- ZrO2 covered by crystalline Hf3NbC4, with 4.5 O/nm² at the interface: ML-r²SCAN (remark: a learned potential made the glass; this method failed a lab check) metal gate effective work function 3.52 eV
- Lu3Be on amorphous Al2O3: ML-r²SCAN (remark: a learned potential made the glass; this method failed a lab check) metal gate effective work function 3.41 eV